Learned estimates of DFT results for possibly hypothetical materials (not simulated directly):

crystal & symmetry & theory & result \\
\hline
Ca-Ir-Zn compound CaIr$_{2}$Zn$_{4}$ & P4$_{2}$/mnm & ML-r2SCAN meta-GGA & plasma frequency 4.75 eV \\
Y-Ni-Al compound YNiAl$_{11}$ & P4/nmm & ML-r2SCAN meta-GGA & plasma frequency 5.36 eV \\
tantalum gallium germanide Ta$_{5}$Ga$_{2}$Ge & I4/mcm & ML-r2SCAN meta-GGA & plasma frequency 3.17 eV \\
Pr$_{2}$Ti$_{3}$Mo$_{6}$HC$_{8}$ & Pmmn & ML-r2SCAN meta-GGA & plasma frequency 2.50 eV \\
Ga5As2Te4 & C2/m & ML-r2SCAN meta-GGA & plasma energy in r2SCAN 2.37 eV \\
lanthanum magnesium nickel boride LaMgNi$_{3}$B & P6/mmm & ML-r2SCAN meta-GGA & plasma frequency 3.55 eV \\
La-Y-In compound LaY$_{2}$In$_{2}$ & Cmcm & ML-r2SCAN meta-GGA & plasma frequency 2.54 eV \\
Gd2Os & P21/m & ML-r2SCAN+rVV10 & plasma frequency 2.13 eV \\
Sc$_{3}$Co$_{3}$B$_{2}$Te$_{4}$ & Fmm2 & ML-r2SCAN meta-GGA & plasma frequency 1.59 eV \\
Al2SnGeTe5Ru12 & I-4m2 & ML-r2SCAN meta-GGA & plasma frequency 2.77 eV \\
Nb2V3Mn & I-4 & ML-r2SCAN meta-GGA & plasma frequency 2.76 eV \\
Ti-Rh-Pt compound TiRh$_{2}$Pt & P2$_{1}$2$_{1}$2 & ML-r2SCAN meta-GGA & plasma frequency 4.55 eV \\